ML-DFT-HSE06 predicts that a Co atom occupying a Cd lattice site in ordered Cd0.5Zn0.5Te (P-4m2) (remark: further charges may be stable) has a trap level Et − Ev (0/1-) of 1.48 eV. ML-DFT-r2SCAN gives Ag5PZn (P4/mmm) a ΔHf of 0.06 eV atom⁻¹. ML-DFT-r2SCAN gives the (11-20) surface of V2Ta (P-3m1) a work function φ of 4.75 eV. ML-r2SCAN+rVV10 predicts that aluminum zirconium silicon oxide glass (Al0.51Zr0.4Si0.09O1.745) (remark: a learned potential made the glass) has a formation energy of -3.38 eV atom⁻¹. ML-r2SCAN+rVV10 predicts that a neutral S vacancy defect in CuKSSe2Th (P6_3) (μ_S at the S-rich limit) has a formation energy of 4.45 eV. ML-r2SCAN with HSE06 band edges predicts that a F atom occupying a S lattice site in PPrS (Pnma) (remark: further charges may be stable; 4f levels left out) has a trap level Et − Ev (1+/0) of 0.73 eV. ML-RPBE gives the (10-3) surface of Sc3CSe (P21/m) an energy of adsorption of OH (GGA-RPBE) of -2.44 eV. ML-r2SCAN+U predicts that AlF12FrKMn2 (P4/mmm) has an estimated E_gap of 1.56 eV. ML-r2SCAN, from the Fermi surface predicts that CeN8Ti7 (Fm-3m) has an average Drude plasma frequency of 5.21 eV. an ML model of a dielectric-dependent hybrid + spin-orbit coupling predicts that the interface of SrSnO3 with NaSbO3 on a (001) SrTiO3 substrate (remark: this method failed a lab check) has a valence-band edge of the first layer above that of the second layer of 0.15 eV. an ML model of a dielectric-dependent hybrid + spin-orbit coupling gives the interface of β-Al0.5In0.25Ga1.25O3 with β-AlGaO3 on a (010) β-Al0.5Ga1.5O3 substrate (remark: this method failed a lab check) a valence-band edge of the first layer above that of the second layer of 0.13 eV. ML-r2SCAN+rVV10 gives the In15P8Sb8W (010) surface (C2) a γ_surf of 0.67 J m-2. ML-DFT-r2SCAN gives AlGa3As3N (P-1) an average linear thermal expansion coefficient at 300 K of 6.0 10⁻⁶/K. ML-r2SCAN+rVV10 gives amorphous Se58Al38Ge4 oxide (remark: a learned potential made the glass) a Young modulus of 52.0 GPa. ML-r2SCAN+rVV10 with HSE06 band edges gives orthorhombic Ag2SiO3(001) grown on cubic SiC2N4(100), lattice match 2 a valence-band edge of the film above that of the substrate of 0.68 eV. ML-DFT-r2SCAN gives HfPd on a HfO2 substrate (remark: a learned potential made the glass) an unrelaxed W_sep of 3.28 J m-2. ML-DD-RSH-CAM predicts that Al on the Li site in Al3CaLiN4 (I4_1/a) (remark: further charges may be stable) has a trap level Et − Ev (0/1-) of 4.64 eV. ML-r2SCAN+rVV10 with HSE06 band edges predicts that a P atom occupying an O lattice site in O3Sb2 (Pnma) (under the most favorable growth conditions for the defect) (remark: further charges may be stable) has a defect formation energy at mid-gap of 2.87 eV. ML-r2SCAN+U+rVV10 gives Cl25Li2Mn2Mo3Rb3 (P-1) a hole mass of 6.6 m_0. ML-r2SCAN+rVV10 with HSE06 band edges gives Ag(001) on ZrO2-ended BaZrO3(001) (cubic perovskite structure) an n-type Schottky barrier of 1.64 eV. ML-DFT-r2SCAN predicts that Te-Zr-S glass (26 at.% Zr and 20 at.% S, balance Te) (remark: a learned potential made the glass) has a static dielectric constant of 23.3. ML-DFT-r2SCAN predicts that Al3Fe on a HfO2 substrate (remark: a learned potential made the glass; this method failed a lab check) has a metal gate effective work function of 3.45 eV. ML-DFT-r2SCAN gives glassy Ta-B-Al (22 at.% B and 21 at.% Al, balance Ta) (remark: a learned potential made the glass) a density (d) of 12.31 g cm⁻³. ML-r2SCAN+rVV10 gives In4S6Se2Sn (Cm) an estimated E_gap of 0.76 eV.